trigonal Zn4Ag3Bi4Au3 in P-3m1 by ML-r2SCAN -> optical absorption per unit volume of a small spherical particle in water between 700 and 1350 nm 3.15 μm²/μm³
Y2Zr3Ti5Ir3Pt4 in I-4 by ML-r2SCAN -> optical absorption per unit volume of a small spherical particle in water between 700 and 1350 nm 4.81 μm²/μm³
monoclinic SrMg11Nd in C2/m by ML-r2SCAN -> optical absorption per unit volume of a small spherical particle in water between 700 and 1350 nm 3.20 μm²/μm³
rhombohedral Hf2LaSe in R3m by ML-r2SCAN -> optical absorption per unit volume of a small spherical particle in water between 700 and 1350 nm 4.90 μm²/μm³
orthorhombic Ti2Sc3Al in Cmmm by ML-r2SCAN -> optical absorption per unit volume of a small spherical particle in water between 700 and 1350 nm 4.99 μm²/μm³
tetragonal Sr2MgAu4Y3 in P-4m2 by ML-r2SCAN -> optical absorption per unit volume of a small spherical particle in water between 700 and 1350 nm 6.23 μm²/μm³
tetragonal Zr10Sn4C3 in I4/mmm by ML-r2SCAN -> optical absorption per unit volume of a small spherical particle in water between 700 and 1350 nm 6.53 μm²/μm³
tetragonal La2Cu3Al5 in P-4m2 by ML-r2SCAN -> optical absorption per unit volume of a small spherical particle in water between 700 and 1350 nm 6.25 μm²/μm³
cubic Pd2TiAl in Fm-3m by ML-r2SCAN -> optical absorption per unit volume of a small spherical particle in water between 700 and 1350 nm 7.20 μm²/μm³
cubic ZrTiCuZn in F-43m by ML-r2SCAN -> optical absorption per unit volume of a small spherical particle in water between 700 and 1350 nm 6.26 μm²/μm³
orthorhombic Sr4PtAg3 in Pmm2 by ML-r2SCAN -> optical absorption per unit volume of a small spherical particle in water between 700 and 1350 nm 9.0 μm²/μm³
rhombohedral YIn2Au4Sn in R-3m by ML-r2SCAN -> optical absorption per unit volume of a small spherical particle in water between 700 and 1350 nm 2.67 μm²/μm³
rhombohedral Mg6FeRu3 in R32 by ML-r2SCAN -> optical absorption per unit volume of a small spherical particle in water between 700 and 1350 nm 4.39 μm²/μm³
tetragonal Y12Nb3Cu2Ag in I-4m2 by ML-r2SCAN -> optical absorption per unit volume of a small spherical particle in water between 700 and 1350 nm 5.04 μm²/μm³
hexagonal ScGa5Sn in P63/mcm by ML-r2SCAN -> optical absorption per unit volume of a small spherical particle in water between 700 and 1350 nm 1.69 μm²/μm³
tetragonal Sr5Al in P4/mmm by ML-r2SCAN -> optical absorption per unit volume of a small spherical particle in water between 700 and 1350 nm 7.80 μm²/μm³